Approximate values from a learned model for materials that may not exist:

At the ML-DFT (r2SCAN) level, the (20-1) facet of Ba16Sn7SiO32 (C2/m, No. 12) shows an ionization energy of 3.7 eV. According to ML-r2SCAN+rVV10, the (110) facet of LiSn2N3 (Cmc21, No. 36) has an ionization energy of 5.6 eV. According to ML-DFT (PBEsol), the (100) facet of WO3 (Pnnm, No. 58) has an ionization energy of 8.1 eV. At the ML-DFT (r2SCAN) level, the (001) facet of MgIr2S4 (C2/m, No. 12) shows an ionization energy of 4.8 eV. According to ML-r2SCAN+rVV10, the (001) facet of C13H20O2 (Cc, No. 9) has an ionization energy of 4.7 eV. According to ML-DFT (r2SCAN), the (0001) facet of RaSr2Sb2 (P-3m1, No. 164) has an ionization energy of 3.0 eV. According to ML-DFT (r2SCAN), the (10-1) facet of NH3OF4 (P1, No. 1) has an ionization energy of 8.5 eV. According to ML-DFT (r2SCAN), the (010) facet of Ca4Ag2O5 (C2/m, No. 12) has an ionization energy of 4.1 eV.